* Ta2AlC/c-BN(110) Schottky junction: ML-r2SCAN with HSE06 band edges (remark: this method failed a lab check) electron barrier 3.07 eV
* V3Pt on 6H-SiC(000-1): ML-r2SCAN with HSE06 band edges (remark: this method failed a lab check) electron barrier 1.06 eV